Estimates for ideal, clean interfaces

Crystal  Theory  Remark  Result
Cmcm HfGe2(010) on R-3m NaN3(01-12)  ML-estimated r²SCAN+rVV10  this method failed a lab check: work of separation  separation work 0.84 J m-2
HfRu(111)/Zn(101̄0) junction  ML-estimated r²SCAN+rVV10  -  separation work 3.68 J m-2
Sr₂Nb₂O₇(010)/PrSF(001) junction  ML-estimated r²SCAN+rVV10  -  separation work 0.76 J m-2
Co₂Al₉(001)/Bi₂O₂Se(101) junction  ML-estimated r²SCAN+rVV10  this method failed a lab check: work of separation  separation work 1.47 J m-2
P42/mnm MoO2(100) on Fm-3m Co2MnGa(100)  ML-estimated r²SCAN+rVV10  -  separation work 2.6 J m-2
Pd(001)/K-terminated KMgF₃(001) (cubic perovskite type) stack  ML-estimated r²SCAN+rVV10  this method failed a lab check: a work of adhesion's change between two substrates  ideal work of separation (W_sep) 0.42 J m-2
Cu₂SnTe₃(010)/NdTe(100) junction  ML-estimated r²SCAN+rVV10  -  separation work 0.78 J m-2
Pnma GdScO3(110) on Pmc21 AlInN2(010) [wurtzite (10-10)]  ML-estimated r²SCAN+rVV10  -  separation work 1.49 J m-2
ErMg(111)/Pt₃Te₄(0001) junction  ML-estimated r²SCAN+rVV10  -  separation work 2.56 J m-2
NbAs₂(201̄)/ZnAs(001) junction  ML-estimated r²SCAN+rVV10  this method failed a lab check: work of separation  separation work 1.2 J m-2
I-4 Zr3Te(110) on P63/mmc Os(10-10)  ML-estimated r²SCAN+rVV10  -  separation work 5.44 J m-2
ZrIr₃(110)/BAs(110) junction  ML-estimated r²SCAN+rVV10  this method failed a lab check: work of separation  separation work 4.06 J m-2
I4/mcm Cr5B3(112) on R-3m KLaO2(0001)  ML-estimated r²SCAN+rVV10  this method failed a lab check: work of separation  separation work 0.89 J m-2
P6222 NbSi2(0001) on R-3m PdCoO2(0001)  ML-estimated r²SCAN+rVV10  -  separation work 5.64 J m-2
ZrTe(112̄0)/NiSi(001) junction  ML-estimated r²SCAN+rVV10  -  separation work 1.93 J m-2
Nb₃Se₄(101̄0)/HoRh(100) junction  ML-estimated r²SCAN+rVV10  -  separation work 2.44 J m-2
Pm-3m HfRu(110) on R-3m RbTmS2(10-14)  ML-estimated r²SCAN+rVV10  this method failed a lab check: work of separation  separation work 1.55 J m-2
Cu₃Sn(100)/LuIr₂(111) junction  ML-estimated r²SCAN+rVV10  -  separation work 3.22 J m-2
ZrGeTe₄(010)/ZnF₂(100) junction  ML-estimated r²SCAN+rVV10  -  separation work 0.22 J m-2
I4/mmm La2BiO2(103) on Fm-3m NbC(100)  ML-estimated r²SCAN+rVV10  -  separation work 1.21 J m-2
YSi(111)/LaSF(001) junction  ML-estimated r²SCAN+rVV10  this method failed a lab check: work of separation  separation work 0.99 J m-2
Sc₅Si₃(0001)/Ga₂Te₅(100) junction  ML-estimated r²SCAN+rVV10  this method failed a lab check: work of separation  separation work 2.35 J m-2
Cmcm Nb2B3(111) on Fm-3m TaN(100)  ML-estimated r²SCAN+rVV10  -  separation work 3.31 J m-2
Ce(111)/TiAl-terminated Ti₃AlC(001) (antiperovskite type) stack  ML-estimated r²SCAN+rVV10  this method has passed no lab check, and failed one on pairs that react  ideal work of separation (W_sep) 2.56 J m-2